Every entry in this file is a machine-learned estimate of what the listed functional would return, not a calculated or measured result. Some random noise has been added.

For reference, the ML-predicted HSE06 stepwise interstitial binding energy for the dopant-decorated vacancy AsV in Si with interstitial Ta attached (remark: all defects neutral) is 2.78 eV.
ML-predicted HSE06 puts the overall cluster binding energy (all species neutral, positive when more stable than the fully separated parts) for the BInV cluster in Si (Fd-3m) at 2.82 eV.
What does ML-predicted HSE06 give for the pair binding strength (energy by which the neutral pair lies below its separate neutral constituents) of the 1NN complex of Ba on a host lattice site with interstitial Al in Ge (Fd-3m)? 2.6 eV.
ML-predicted HSE06 | a pair of adjacent defects in SiGe, ordered as zinc blende (the real alloy is random) comprising Pt occupying one Si site and Sb on the Si sublattice | defect binding energy (pair and separate parts all uncharged, positive means bound) | 1.1 eV
The pair binding energy (neutral charge states, negative if unbound) for a single F interstitial adjacent to Ag on the Ge sublattice in SiGe, according to ML-predicted HSE06, is 1.20 eV.
Here the capture energy (drop in energy on adding one neutral interstitial to the neutral cluster) for an extra Ti atom between lattice sites attached to a monovacancy with three As substituted in its first shell in germanium is given by ML-predicted HSE06 as 2.3 eV.
